Estimates for ideal, clean interfaces

[ML-estimated r2SCAN+rVV10] cubic Sc3InN (110) grown on tetragonal tin (100): work per unit area to separate the interface into two free surfaces = 1.9 J m-2